Machine-learning estimates, not calculations

ML-predicted r2SCAN+rVV10 predicts that the NbB(010)/Ti4O5(001) interface has a separation work of 3.1 J m-2.

ML-predicted r2SCAN+rVV10 predicts that Fm-3m Pt(111) on Fm-3m PtSn2(111) has a separation work of 2.62 J m-2.

ML-predicted r2SCAN+rVV10 gives the MgSc2S4(110)/CaF2(110) interface a separation work of 0.46 J m-2.

ML-predicted r2SCAN+rVV10 gives I4/mcm Zr2Si(211) on Pnma Co2Si(101) a separation work of 4.56 J m-2.

ML-predicted r2SCAN+rVV10 predicts that I4/mcm CuAl2(101) on I4/mmm NbGa3(101) has a separation work of 2.89 J m-2.

ML-predicted r2SCAN+rVV10 predicts that the CsF(100)/Ca4As2O(101) interface has a separation work of 0.83 J m-2.

ML-predicted r2SCAN+rVV10 predicts that the Ta2B(001)/LaPt2(110) interface has a separation work of 3.82 J m-2.

ML-predicted r2SCAN+rVV10 gives the ScB2(10-11)/Li2O(111) interface (remark: this method failed a lab check: work of separation) a separation work of 0.87 J m-2.